* crystalline AlTa gate electrode on amorphous HfO2: ML-r2SCAN (remark: a learned potential made the glass; this method failed a lab check) Φm,eff 3.70 eV
* Hf3Mo gate electrode on amorphous HfSiO4: ML-r2SCAN (remark: a learned potential made the glass; this method failed a lab check) Φm,eff 3.92 eV
* crystalline FeNbC2 gate electrode on amorphous ZrO2, with 2 O/nm² at the interface: ML-r2SCAN (remark: a learned potential made the glass; this method failed a lab check) Φm,eff 3.90 eV
* CoNb on amorphous HfO2: ML-r2SCAN (remark: a learned potential made the glass; this method failed a lab check) Φm,eff 3.82 eV
* crystalline Ti3MoC4 gate electrode on amorphous Al2O3: ML-r2SCAN (remark: a learned potential made the glass; this method failed a lab check) Φm,eff 4.16 eV
* crystalline MoNbC2 gate electrode on amorphous HfSiO4: ML-r2SCAN (remark: a learned potential made the glass; this method failed a lab check) Φm,eff 4.51 eV
* crystalline RuC gate electrode on amorphous SiO2: ML-r2SCAN (remark: a learned potential made the glass; this method failed a lab check) Φm,eff 4.36 eV
* crystalline Ir3MgN4 gate electrode on amorphous ZrO2, with 4.5 O/nm² at the interface: ML-r2SCAN (remark: a learned potential made the glass; this method failed a lab check) Φm,eff 4.81 eV
* largely disordered Os3Ca gate electrode on amorphous HfO2, with 2 O/nm² at the interface: ML-r2SCAN (remark: a learned potential made the glass; this method failed a lab check) Φm,eff 3.91 eV
* CrPb gate electrode on amorphous HfO2: ML-r2SCAN (remark: a learned potential made the glass; this method failed a lab check) Φm,eff 4.18 eV
* Os gate electrode on amorphous SiO2: ML-r2SCAN (remark: a learned potential made the glass; this method failed a lab check) Φm,eff 4.58 eV
* crystalline YZrN2 gate electrode on amorphous Al2O3: ML-r2SCAN (remark: a learned potential made the glass; this method failed a lab check) Φm,eff 3.07 eV